Values estimated by a neural network for real and hypothetical materials (not calculations):

BaPrPuO6 in No. 163
functional: ML-r2SCAN+U
remark: 4f levels left out
estimated smallest direct band-gap energy Eg,dir: 2.18 eV

Sc2Co3Rh in No. 194
functional: ML-r2SCAN
electronic density of states at the Fermi level N(EF): 0.569 per eV per atom

Be7V4O8F18 in No. 14
functional: ML-r2SCAN
estimated smallest direct band-gap energy Eg,dir: 3.07 eV

Mg3MnSe4 in P2/c
functional: ML-r2SCAN
stiffness coefficient c66: 43.8 GPa

Zr8Ga4Si7Ni2Ir2 in No. 129
functional: ML-r2SCAN
stiffness coefficient c44: 99.2 GPa

Lu6Si4O17 in P2/c, (010) surface
functional: ML-r2SCAN
estimated surface band gap: 4.08 eV

CaMg8ZnO10 in No. 166, evaluated at temperature T = 300 K
functional: ML-r2SCAN+U
four-phonon scattering as a percentage of all scattering of heat-carrying phonons: 9.2

amorphous Te-Sb-Ge (17 at.% Sb and 9 at.% Ge, balance Te)
functional: ML-r2SCAN+rVV10
remark: a learned potential made the glass
mean coordination number: 2.5

Y2HgN2 in No. 139
functional: ML-r2SCAN
interband contribution to ε2 at 1.25 eV: 8.5

Ga2Si5O13 in No. 15
functional: ML-r2SCAN, of the electrons alone, at long wavelengths
birefringence Δn: 0.026

Rb3Hg2F7 in No. 139
functional: ML-r2SCAN
cohesive energy with SOC: 3.09 eV per atom

SrLaCoSnO6 in No. 7
functional: ML-r2SCAN+U shifted to the HSE06 gap
optical absorption edge at 1 μm⁻¹ (direct transitions only): 3.43 eV